Surrogate-model predictions

Crystal & Case & Theory & Long-range migration barrier [eV] \\
\hline
tetragonal ZrO2 & Ti_i [+4] & ML-predicted r2SCAN & 2.61 \\